Machine-learning estimates, not calculations

At the ML-predicted r2SCAN+rVV10 level, tetragonal Hf3Si2(110) on a CsCl-type TiTc(110) substrate shows an ideal work of separation (W_sep) of 4.74 J/m2.
According to ML-predicted r2SCAN+rVV10, hexagonal CdS(11-20) on a rhombohedral SrZrN2(10-14) substrate has an ideal work of separation (W_sep) of 0.83 J/m2.
According to ML-predicted r2SCAN+rVV10, tetragonal Hf3Ge2(110) on a fluorite-type PtIn2(110) substrate has an ideal work of separation (W_sep) of 2.83 J/m2.
At the ML-predicted r2SCAN+rVV10 level, I4/mmm OsAl2(001) on I-42m Zr3GeO8(001) shows an ideal work of separation (W_sep) of 2.27 J/m2.
According to ML-predicted r2SCAN+rVV10, full-Heusler Co2FeGa(100) on a NaCl-type NaI(100) substrate (remark: this method failed a lab check: work of separation) has an ideal work of separation (W_sep) of 0.65 J/m2.
At the ML-predicted r2SCAN+rVV10 level, hexagonal Tb(10-10) on a tetragonal TiAl3(112) substrate shows an ideal work of separation (W_sep) of 2.52 J/m2.
According to ML-predicted r2SCAN+rVV10, tetragonal Sn(110) on a rhombohedral B(11-20) substrate (remark: this method failed a lab check: work of separation) has an ideal work of separation (W_sep) of 2.31 J/m2.
At the ML-predicted r2SCAN+rVV10 level, C2/m TaAs2(20-1) on Fm-3m LuN(100) (remark: this method failed a lab check: work of separation) shows an ideal work of separation (W_sep) of 1.3 J/m2.
At the ML-predicted r2SCAN+rVV10 level, bcc Cs(110) on a half-Heusler YNiSb(110) substrate (remark: this method failed a lab check: work of separation) shows an ideal work of separation (W_sep) of 0.77 J/m2.
According to ML-predicted r2SCAN+rVV10, rhombohedral Bi4Se3(0001) on an α-Li2O(111) substrate (remark: this method failed a lab check: work of separation) has an ideal work of separation (W_sep) of 0.27 J/m2.
At the ML-predicted r2SCAN+rVV10 level, I4/m Zr5Te4(100) on P6/mmm YSi2(11-20) shows an ideal work of separation (W_sep) of 0.64 J/m2.
According to ML-predicted r2SCAN+rVV10, hexagonal BN(0001) on an orthorhombic Ge2ON2(100) substrate has an ideal work of separation (W_sep) of 0.44 J/m2.
At the ML-predicted r2SCAN+rVV10 level, tetragonal Ti5Se4(100) on a hexagonal GaN(10-10) substrate (remark: this method failed a lab check: work of separation) shows an ideal work of separation (W_sep) of 0.72 J/m2.
At the ML-predicted r2SCAN+rVV10 level, cubic PdCu3(100) on an orthorhombic Sr2Ge(001) substrate (remark: this method failed a lab check: work of separation) shows an ideal work of separation (W_sep) of 2.01 J/m2.
At the ML-predicted r2SCAN+rVV10 level, F-43m AlP(100) on Pnma Ca2GeO4(010) shows an ideal work of separation (W_sep) of 1.76 J/m2.
According to ML-predicted r2SCAN+rVV10, hexagonal Zr3Al3C5(0001) on a cubic SrF2(110) substrate (remark: this method failed a lab check: work of separation) has an ideal work of separation (W_sep) of 0.92 J/m2.
At the ML-predicted r2SCAN+rVV10 level, cubic LaPt2(111) on an antifluorite Ir2P(100) substrate shows an ideal work of separation (W_sep) of 4.33 J/m2.
At the ML-predicted r2SCAN+rVV10 level, a Bi(0001)/Nb-terminated Nb2AlC(0001) (211 MAX structure) stack (remark: this method has passed no lab check, and failed one on pairs that react) shows a separation work of 2.13 J/m2.
At the ML-predicted r2SCAN+rVV10 level, hexagonal VP(10-10) on a cubic InAs(110) substrate (remark: this method failed a lab check: work of separation) shows an ideal work of separation (W_sep) of 1.27 J/m2.
At the ML-predicted r2SCAN+rVV10 level, P4/mmm TiAlN2(001) [rock salt (100)] on P-3m1 Li2CeP2(10-11) (remark: this method failed a lab check: work of separation) shows an ideal work of separation (W_sep) of 1.23 J/m2.
According to ML-predicted r2SCAN+rVV10, rhombohedral PdCoO2(01-15) on a chalcopyrite CuAlTe2(110) substrate (remark: this method failed a lab check: work of separation) has an ideal work of separation (W_sep) of 1.65 J/m2.
At the ML-predicted r2SCAN+rVV10 level, I41/amd Zr9S2(101) on Pbcn W2C(010) shows an ideal work of separation (W_sep) of 5.01 J/m2.
According to ML-predicted r2SCAN+rVV10, tetragonal Sm2O2Te(103) on a rhombohedral RbNdO2(10-14) substrate has an ideal work of separation (W_sep) of 0.84 J/m2.
At the ML-predicted r2SCAN+rVV10 level, rhombohedral MoB2(10-11) on a tetragonal YPO4(110) substrate (remark: this method failed a lab check: work of separation) shows an ideal work of separation (W_sep) of 1.11 J/m2.
According to ML-predicted r2SCAN+rVV10, orthorhombic Cr3C2(001) on a tetragonal HfH2(101) substrate has an ideal work of separation (W_sep) of 3.4 J/m2.
According to ML-predicted r2SCAN+rVV10, I4/mcm CuAl2(110) on Fm-3m Ir(111) has an ideal work of separation (W_sep) of 5.01 J/m2.
At the ML-predicted r2SCAN+rVV10 level, rhombohedral LiPb(11-20) on a cubic TmAu(110) substrate shows an ideal work of separation (W_sep) of 1.73 J/m2.
At the ML-predicted r2SCAN+rVV10 level, orthorhombic ZrGeTe4(010) on an orthorhombic Sb2Se3(100) substrate shows an ideal work of separation (W_sep) of 0.32 J/m2.
At the ML-predicted r2SCAN+rVV10 level, cubic Laves phase YRh2(111) on a rhombohedral NaScO2(0001) substrate (remark: this method failed a lab check: work of separation) shows an ideal work of separation (W_sep) of 2.09 J/m2.
At the ML-predicted r2SCAN+rVV10 level, hexagonal Ti(10-10) on an orthorhombic GaO2H(100) substrate (remark: this method failed a lab check: work of separation) shows an ideal work of separation (W_sep) of 4.8 J/m2.
At the ML-predicted r2SCAN+rVV10 level, hexagonal Zr(0001) on a monoclinic La2Si2O7(011) substrate (remark: this method failed a lab check: work of separation) shows an ideal work of separation (W_sep) of 1.33 J/m2.
According to ML-predicted r2SCAN+rVV10, I4/mcm Mo2B(001) on Pm-3m ThTe(110) has an ideal work of separation (W_sep) of 2.93 J/m2.